Surrogate-model predictions

R-3m GaGeTe(0001)/Pnma LaCrO3(110) interface by surrogate r2SCAN+rVV10 -> work per unit area to separate the interface into two free surfaces 0.39 J/m2
P63/mmc Ti3AlC2(0001) on Fm-3m TiC(100) by surrogate r2SCAN+rVV10 -> work per unit area to separate the interface into two free surfaces 4.03 J/m2
R-3c Ga2O3(0001)/P63/mmc MoS2(0001) interface by surrogate r2SCAN+rVV10 -> work per unit area to separate the interface into two free surfaces 0.46 J/m2
Pm-3m NdCd(111)/Fddd RuGa2(001) interface by surrogate r2SCAN+rVV10 (remark: this method failed a lab check: work of separation) -> work per unit area to separate the interface into two free surfaces 2.59 J/m2
Pm-3m BaMoO3(100) on Pna21 ZnCl2(010) by surrogate r2SCAN+rVV10 (remark: this method failed a lab check: work of separation) -> work per unit area to separate the interface into two free surfaces 0.94 J/m2
R-3m Bi(0001)/P-3c1 Mg4Ta2O9(0001) interface by surrogate r2SCAN+rVV10 (remark: this method failed a lab check: work of separation) -> work per unit area to separate the interface into two free surfaces 0.42 J/m2
P4/mcc NbTe4(100)/Fm-3m Li2Te(110) interface by surrogate r2SCAN+rVV10 (remark: this method failed a lab check: work of separation) -> work per unit area to separate the interface into two free surfaces 0.4 J/m2
Pm-3m TmAu(111)/R-3 Y6WO12(10-11) interface by surrogate r2SCAN+rVV10 (remark: this method failed a lab check: work of separation) -> work per unit area to separate the interface into two free surfaces 2.42 J/m2
Pm-3m YbPd(110)/P63mc MoN(10-10) interface by surrogate r2SCAN+rVV10 -> work per unit area to separate the interface into two free surfaces 2.56 J/m2
I-4 ZnIn2Te4(100)/I-42m Cu2CdSiTe4(001) interface by surrogate r2SCAN+rVV10 -> work per unit area to separate the interface into two free surfaces 0.42 J/m2
I41md NbAs(103)/R-3m KErS2(0001) interface by surrogate r2SCAN+rVV10 (remark: this method failed a lab check: work of separation) -> work per unit area to separate the interface into two free surfaces 0.31 J/m2
Pd(001)/SiC(110) (zinc blende type) interface by surrogate r2SCAN+rVV10 (remark: this method failed its lab check) -> reversible work per unit area to separate the interface into two free surfaces 3.63 J/m2
Pa-3 PdAs2(110)/I4/mmm Ba2ZnN2(001) interface by surrogate r2SCAN+rVV10 (remark: this method failed a lab check: work of separation) -> work per unit area to separate the interface into two free surfaces 1.19 J/m2
P63/mmc Mg(10-11)/Fm-3m K2Te(110) interface by surrogate r2SCAN+rVV10 (remark: this method failed a lab check: work of separation) -> work per unit area to separate the interface into two free surfaces 0.53 J/m2
I222 Ag2BaSnSe4(001)/Pm-3m K3OI(100) interface by surrogate r2SCAN+rVV10 -> work per unit area to separate the interface into two free surfaces 0.82 J/m2
Pm-3m ScPd3(110) on P63mc MoN(10-10) by surrogate r2SCAN+rVV10 -> work per unit area to separate the interface into two free surfaces 3.36 J/m2
Pnma SrNbO3(010)/Fm-3m CaO(100) interface by surrogate r2SCAN+rVV10 (remark: this method failed a lab check: work of separation) -> work per unit area to separate the interface into two free surfaces 1.21 J/m2
Ir(111)/rock salt-structured VC(110) interface by surrogate r2SCAN+rVV10 (remark: this method has passed no lab check, and failed one on pairs that react) -> reversible work per unit area to separate the interface into two free surfaces 5.15 J/m2
Fm-3m Cs2TeCl6(100)/I41/a SrMoO4(001) interface by surrogate r2SCAN+rVV10 -> work per unit area to separate the interface into two free surfaces 0.23 J/m2
Al(111)/anti-rutile-structured Ti2N(101) interface by surrogate r2SCAN+rVV10 (remark: this method has passed no lab check, and failed one on pairs that react) -> reversible work per unit area to separate the interface into two free surfaces 2.67 J/m2
I-42d CuInSe2(110) on P42/nmc Zn3P2(100) by surrogate r2SCAN+rVV10 -> work per unit area to separate the interface into two free surfaces 1.24 J/m2
Pnma PtSi(101) on Fm-3m Ni(111) by surrogate r2SCAN+rVV10 -> work per unit area to separate the interface into two free surfaces 3.68 J/m2
Pmc21 InGaN2(100) [wurtzite (11-20)]/Pnnm FeAs2(010) interface by surrogate r2SCAN+rVV10 -> work per unit area to separate the interface into two free surfaces 1.67 J/m2
Pnnm CuSe2(001)/C2/c GdNbO4(110) interface by surrogate r2SCAN+rVV10 (remark: this method failed a lab check: work of separation) -> work per unit area to separate the interface into two free surfaces 0.65 J/m2